Values estimated by a neural network for known or invented materials (not calculations)

1. monoclinic Cu₂Ga₄Te₇ (copper gallium telluride) in C2: ML-HSE06 with spin-orbit coupling predicted band gap 1.13 eV
2. SrSi7P10 in P1, Li on Sr's site, in the growth that favours it most: ML-r2SCAN with HSE06 band edges (remark: further charges may be stable) formation energy with Fermi level in mid gap 1.12 eV
3. IrO₂ (110)/ZrS₂ monolayer: ML-r2SCAN+rVV10 unrelaxed work of separation 0.37 J/m²
4. face-centered cubic Ag (110)/hexagonal CaP (101̄0) stack: ML-r2SCAN+rVV10 with HSE06 band edges (remark: this method failed a lab check) electron barrier 0.51 eV
5. tetragonal TaRu (101) on hexagonal V₂AlC (0001): ML-r2SCAN+rVV10 (remark: this method failed a lab check) work of separation 5.39 J/m²
6. NaTa0.75Sb0.25O3/LaAlO3 on La0.5Bi0.5Al0.75Sc0.25O3(001): an ML model of a dielectric-dependent hybrid with spin–orbit coupling (remark: this method failed a lab check) electron barrier from the first layer into the second 1.17 eV
7. gallium lanthanum oxide glass (La/(Ga+La) = 0.17): ML-r²SCAN (remark: a learned potential made the glass) predicted gap with tail states 3.41 eV
8. trigonal CdSbAsO₆ in P3̄1c: ML-r²SCAN predicted band gap 2.57 eV
9. orthorhombic Ba₂MnGaO₅ (barium manganese gallium oxide) in Ima2, neutral gallium vacancy defect (v_Ga), gallium-rich environment: ML-r2SCAN+U defect formation energy 5.74 eV
10. hexagonal LiBeAl₂Sb₃ (lithium beryllium aluminum antimonide) in P6₃: ML-r²SCAN shear modulus 32.7 GPa
11. rhombohedral LuCuZnSe₃ (lutetium copper zinc selenide) in R3m: ML-r²SCAN bulk modulus 67 GPa
12. tetragonal BaGe₂Eu₂Br₁₀ in I4/mmm: ML-r2SCAN+rVV10 energy of formation -1.63 eV per atom
13. Ru (0001)/HfS₂ monolayer: ML-r2SCAN+rVV10 unrelaxed work of separation 1.62 J/m²
14. Zr2Mn3Si in P63/mmc: ML-r²SCAN energy of formation -0.41 eV per atom
15. Hg0.6875Mg0.3125Se/Zn0.9375Mg0.0625Se0.0625Te0.9375 on InP(001): ML-HSE06 with spin–orbit coupling (remark: this method failed a lab check) electron barrier from the first layer into the second 1.72 eV
16. triclinic YAlSe₃ (yttrium aluminum selenide) in P1̄: ML-DD-r2SCANH with spin-orbit coupling predicted band gap 3.18 eV
17. Ca5Ge2Po2 in I41/acd, (101) surface, from the bulk band edges: ML-HSE06 ionization potential 3.79 eV
18. rhombohedral Cu₄Co₃AlO₈ (copper cobalt aluminum oxide) in R3̄m: ML-r2SCAN+U mean linear thermal expansion at 300 K 5.5 ppm/K
19. rhombohedral Te in R3̄m, dilute P dopant: ML-r2SCAN+rVV10 heat of solution from its element 0.43 eV
20. Ni2Si(P2O7)2 in C2/c: ML-r2SCAN+U and HSE06 static permittivity 5.70
21. P2/c NiWO4(010) on F-43m ZnS(110): ML-r2SCAN+rVV10 with HSE06 band edges valence offset (film less substrate) -1.17 eV
22. monoclinic NaCaBr₃ (sodium calcium bromide) in C2: ML-r²SCAN electronic permittivity by r2SCAN 2.84
23. cubic Sr-Rh-Ga compound SrRhGa₃ in Pm3̄m: ML-r²SCAN predicted band gap 0.00 eV
24. amorphous Hf70Ga19Sc11 oxide: ML-r²SCAN (remark: a learned potential made the glass) static dielectric constant 17.8